Machine-learning estimates, not calculations

With surrogate r²SCAN+rVV10, we obtain for the SnF₄(001) (I4/mmm)/RbPrSe₂(101̄4) (R3̄m) interface a work of separation of 0.5 J/m². With surrogate r²SCAN+rVV10, we obtain for the MoN(101̄0) (P6₃mc)/TiIr₃(110) (Pm3̄m) interface a work of separation of 4.6 J/m². With surrogate r²SCAN+rVV10, we obtain for the WP₂(010) (Cmc2₁)/AlF₃(011̄2) (R3̄c) interface (remark: this method failed a lab check: work of separation) a work of separation of 0.7 J/m². With surrogate r²SCAN+rVV10, we obtain for Fm-3m Au(111) on P6222 NbGe2(10-10) a work of separation of 2.4 J/m². Calculations on the Ta₃AlC₂(0001) (P6₃/mmc)/NaI(100) (Fm3̄m) interface with surrogate r²SCAN+rVV10 (remark: this method failed a lab check: work of separation) yield a work of separation of 0.5 J/m². With surrogate r²SCAN+rVV10, we obtain for Ni(001)/TaC(001) (remark: this method has passed no lab check, and failed one on pairs that react) a work of separation of 3.4 J/m². With surrogate r²SCAN+rVV10, we obtain for the Tl(0001) (P6₃/mmc)/Cu₂CdSiTe₄(001) (I4̄2m) interface (remark: this method failed a lab check: work of separation) a work of separation of 0.6 J/m². Calculations on the LuMg(111) (Pm3̄m)/Bi(0001) (R3̄m) interface with surrogate r²SCAN+rVV10 yield a work of separation of 2 J/m².